Estimated by a model fitted to DFT

Q: What does ML-predicted r²SCAN+rVV10 give for ZrW2 (100)/InTe (111)?
A: The work of separation is 3.07 J/m².

Task: estimate the ML-predicted r²SCAN+rVV10 result for ScPd3 (100)/CuGaSe2 (110) (remark: this method failed a lab check: work of separation).
Answer: work of separation 1.91 J/m²